Estimates, from a fitted model

# ML-estimated lattice constant c [Angstrom]; ML-estimated incompressibility [GPa]; ML-estimated modulus of rigidity [GPa]; ML-estimated melting point [kelvins]
Co3Sn2S1.62Se0.38 (R-3m) = 15.46 108 55 1194
hexagonal CeAgPd (P-62m) = 4.789 78 22 1228
hexagonal V6Sn6As (P6/mmm) = 7.62 118 71 1461
hexagonal Al0.9Mn0.1N (P63mc) = 7.63 199 110 2380
tetragonal Tb2Cu1.03Pt0.75In (P4/mbm) = 3.532 83 39 1442
tetragonal Ti10Nb3Co29Si4 (P4/nmm) = 6.86 202 100 1684
Ba2SiBi4S10 (P42/mbc) = 10.73 34.9 19 1202
Nb9.4Fe3.6 (R-3m) = 11.84 202 75 1812
tetragonal KEuSbF (P4/nmm) = 13.06 30.4 15 1238
tetragonal Ba1.5Sr0.5SnO4 (I4/mmm) = 14.13 123 62 2110
tetragonal Nd2OsC2 (I4/mmm) = 11.26 124 53 2002
Rb3CoBr5 (I4/mcm) = 11.78 13.7 6.6 766
Eu4Mn2As5 (P-3m1) = 8.71 47.5 33 1532
tetragonal CuBH4FO4 (P4/n) = 5.65 44.4 26 696
tetragonal ErAsO4 (I41/amd) = 6.45 143 62 1966
Cu0.01Ge0.99O2 (I41/amd) = 6.81 171 90 1597